Within ML-r2SCAN, PrMn2Ge2 (I4/mmm) is found to have a R(633 nm) of 48.7 %.
Lu2Ni2V (Immm) was studied in ML-r2SCAN, where its ρ × λ (best axis) equals 11.6 ×10⁻¹⁶ Ω m².